Machine-learning estimates for known or invented materials (not calculations).

compound; symmetry; system; theory; remark; result
Li-Pd compound LiPd2; #164; (01-11)-oriented surface; ML-r2SCAN; -; work function 4.34 eV
Mg5Se4S; Immm; B on Mg's site; ML-HSE06; further charges may be stable; transition level above valence band (+1/0) 1.69 eV
Hf-V-Cr compound Hf2VCr3; #166; (11-20)-oriented surface; ML-r2SCAN; -; surface energy 2.33 J/m²
InAs/AlGaSb (Al fraction 0.5625) heterostructure, pseudomorphic on InAs(110); -; -; ML-HSE06 + SOC; this method failed a lab check; electron barrier from the first layer into the second 1.30 eV
CoIr4Ga3; I4/mmm; (112) surface; ML-r2SCAN; -; work function 4.83 eV
Lu2SiO5(11-1) deposited on Cu2CdSiS4(010); -; -; ML-r2SCAN+rVV10; this method failed a lab check; work of separation 0.74 J/m²
ordered Ba0.5Sr0.5ZnOSe; #156; chlorine atom occupying an oxygen lattice site (Cl(O)); ML-HSE06; further charges may be stable; transition level above valence band (+1/0) 3.14 eV
Sr16PdGe7O32(010) slab; #10; -; ML-r2SCAN; -; surface energy 0.90 J/m²
Ta3Sb/In2AsP(001); -; -; ML-r2SCAN with HSE06 band edges; this method failed a lab check; electron barrier 0.05 eV
Cs6Ti2Mo2Br9Cl9; I4mm; -; ML-r2SCAN+U+rVV10; -; hole mass 4.8 m_e
glassy Sn0.38In0.33W0.2Hf0.09O2.035; -; -; ML-r2SCAN+rVV10; a learned potential made the glass; Young's modulus 101 GPa
Ca6SeS5; C2/m; -; ML-r2SCAN; -; mean lattice thermal conductivity with one isotope of each element at 300 K by the Boltzmann equation in r2SCAN 10.8 W/(m K)
VPt2Al3; Pmma; -; ML-PBEsol; -; resistivity at 300 K 30.2 μΩ cm
K0.5Ag0.5NbO3/Ca0.5Pb0.5Hf0.5Ti0.5O3 heterostructure, pseudomorphic on K0.5Ag0.5NbO3(001); -; -; an ML model of a dielectric-dependent hybrid + SOC; this method failed a lab check; hole barrier from the first layer into the second -0.86 eV
RaCaC2N4; Fmmm; -; ML-HSE06; -; estimated band gap 4.18 eV
TiAl3/SiGe(100); -; -; ML-r2SCAN; -; interface energy 1.02 J/m²